Estimates, from a fitted model

# ML-estimated modulus of elasticity [GPa]; ML-estimated formation enthalpy [eV/atom]; ML-estimated room-temperature thermal conductivity [W m⁻¹ K⁻¹]; ML-estimated bulk modulus [GPa]; ML-estimated hardness [gigapascals]
AlCMo, 287, -0.29, 19.7, 196, 6.6
HfZr₀.₂₉₁Nb₀.₆₇₉, 70, -0.08, 15.7, 110, 2.7
Pr₀.₉₁₂Er₀.₀₃₈O, 156, -3.10, 17.9, 116, 6.9
Zr₀.₉₅Nb₀.₀₅N₀.₉₃₅, 385, -1.91, 54, 236, 19
AlRu3Sb, 220, -0.26, 12.5, 192, 7.0
KCu2As2, 56, -0.32, 15.1, 44.2, 1.6
Lu2CdO4, 149, -3.15, 4.32, 145, 8
cubic Gd₃TaO₇ (Fm-3m), 197, -3.66, 1.20, 144, 8
tetragonal Ti₄Mn₃Ir (P4/mmm), 192, -0.44, 18.4, 159, 7.0
BaIrS3, 73, -1.20, 1.57, 64, 3.8
Pd₀.₈₅W₀.₁₅, 215, -0.09, 23.0, 220, 3.4
Ti₂AlC₀.₂N₀.₈, 285, -1.12, 25.8, 168, 4.5
hexagonal Ti₆ScSiC₄ (P6₃/mmc), 310, -0.92, 26.0, 165, 8
AlCdCuSe3, 61, -0.75, 1.42, 64, 2.3
CuIr, 255, 0.07, 49.8, 234, 3.1
Tb₂Sb, 96, -1.03, 7.2, 68, 2.8
Ba₀.₉₂Ni₄Sb₉.₈₇Sn₂.₁₃, 106, -0.31, 11.5, 77, 4.9
Ti₀.₂₁₆Nb₀.₃₂₄Ta₀.₂₂V₀.₂₄C, 492, -0.74, 21.2, 286, 33
HfWTaTiVC₅, 475, -0.69, 13.7, 284, 28
TiNbSi, 266, -0.73, 21.9, 166, 13
Zn₀.₇Mg₀.₃Se, 63, -1.05, 4.23, 59, 1.5
SiPd5, 161, -0.41, 30.8, 182, 4.5
Yb₃NbS₇, 89, -1.82, 1.05, 76, 3.6
RbMg₂Te₃AsO₁₁, 66, -1.78, 1.25, 44.4, 4.3
YSbCo₄, 153, -0.34, 10.8, 135, 6.7
orthorhombic CdSi (Pbca), 76, 0.07, 9.7, 63, 2.9
CoAlFe₂, 226, -0.25, 23.4, 173, 5.4
TiCoSb₀.₈₁Sn₀.₁₉, 193, -0.61, 12.6, 138, 7.6
Tb₆PbO₁₀, 165, -3.48, 1.91, 138, 8
Nd2Zr2Se7, 81, -1.83, 0.88, 69, 2.8
Zn₀.₂₅Ga₀.₇₅, 90, -0.05, 55, 61, 2.6
TmNiNb, 92, -0.27, 10.7, 114, 5.0